# Approximate values from a learned model for known or invented materials

Crystal & Symmetry & Case & Functional & Remark & Result \\
\hline
(101)-oriented Au$_2$Be$_{12}$CrK surface & I4/mmm, No. 139 & - & ML-r2SCAN & - & r2SCAN-calculated fluorine adsorption energy ΔE_F -2.4 eV \\
(131)-oriented B$_6$Ca$_4$IrRu$_3$Sn$_6$ surface & Cmmm, No. 65 & - & ML-r2SCAN & - & E$_{surf}$ 1.1 J m-2 \\
Mo$_3$La gate on HfO$_2$ & - & - & ML-r2SCAN & a learned potential made the glass; this method failed a lab check & effective work function 3.3 eV \\
(010)-oriented Ba$_4$BiGaO$_8$ surface & Cmmm, No. 65 & - & ML-r2SCAN & - & ionization energy 3.6 eV \\
Mo$_2$B(101) covered by Cd(0001) & - & - & ML-r2SCAN+rVV10 & this method failed a lab check & ideal work of separation (W$_{sep}$) 2.5 J m-2 \\
Cu$_2$InSr$_2$ & P4/mbm, No. 127 & - & ML-r2SCAN & without LO-TO splitting & highest phonon wavenumber at q = 0 (without LO–TO splitting) 163 cm-1 \\
Au$_2$In$_3$Zr$_4$ & C2/m, No. 12 & - & ML-r2SCAN & - & K$_0$ 111 GPa \\
MoB/GaN(10$\bar{1}$0) contact & - & - & ML-r2SCAN & - & interface energy E$_{int}$ 2.4 J m-2 \\
AgAuCaLa & F$\bar{4}$3m, No. 216 & - & ML-r2SCAN & - & plasma frequency 4.8 eV \\
RbScI4 & P-1 & - & ML-r2SCAN & - & isotopically pure average lattice thermal conductivity at 300 K (r2SCAN, BTE) 0.27 W m-1 K-1 \\
Ti$_2$O$_2$(SO$_4$)(OH)$_2$·2H$_2$O & C2/c, No. 15 & - & ML-r2SCAN & - & E$_f$ -1.8 eV per atom \\
La$_8$O$_{32}$V$_7$W & P1, No. 1 & - & ML-r2SCAN & without LO-TO splitting & highest phonon wavenumber at q = 0 (without LO–TO splitting) 902 cm-1 \\
C16H20CuN14 & P-1 & - & ML-HSE06 & - & estimated E$_{gap}$ 3.6 eV \\
interface of SrHfO$_3$ with BiSc$_x$Lu$_{1-x}$O$_3$ (x = 0.25) (substrate: LaScO$_3$(001)) & - & - & an ML model of a dielectric-dependent hybrid+SOC & this method failed a lab check & VBO (SrHfO$_3$ − BiSc$_{0.25}$Lu$_{0.75}$O$_3$) -1.4 eV \\
(11$\bar{2}$0)-oriented BN$_3$Zn$_3$ surface & P6$_3$/mmc, No. 194 & from the bulk band edges & ML-r2SCAN & - & ionization energy 4.6 eV \\
EuTaO4 & P21/c & - & ML-r2SCAN & without LO-TO splitting & highest phonon wavenumber at q = 0 (without LO–TO splitting) 836 cm-1 \\